Wherever a method is named below, the value is a machine-learned estimate of what it would give, not a calculation or measurement. Some random noise has been added.

Q: What is the ML-predicted HSE06 binding energy (drop in energy from two distant neutral defects to one neutral pair) for the first-neighbour pair formed by substitutional P on the Ga site and Br on the N sublattice in GaN? A: 0.36 eV.
Result for a cluster of four B substituted next to a vacancy in Si (Fd-3m), ML-predicted HSE06 level, total binding energy (energy released on assembling the neutral cluster from isolated neutral defects): 2.76 eV.
With exchange and correlation described by ML-predicted HSE06, the pair stabilization energy (energy saved by combining two neutral defects into a neutral complex) for Ge with a single Ta interstitial sitting right next to an interstitial Zr atom is 1.62 eV.
The ML-predicted HSE06 data give the defect-pair binding energy (all species neutral, positive for attraction) for the V_Te defect and substitutional P on the Mo site in adjacent positions in the monolayer MoTe2 lattice as 2.0 eV.
With exchange and correlation described by ML-predicted r2SCAN, the best-site segregation energy for the Mn_i defect at the junction of ZrSi and Si(110) (remark: an idealized interface) is -2.7 eV.
This section concerns an interstitial Cl atom immediately neighbouring an interstitial Ag atom in germanium, whose binding energy (drop in energy from two distant neutral defects to one neutral pair) in ML-predicted HSE06 is 1.20 eV.
Entry for a defect pair in ZrO2 (P21/c) with substitutional Se on the O site next to a vacancy left by a missing Zr atom (remark: all defects neutral): ML-predicted HSE06 defect-defect binding energy = about 6.00 eV.
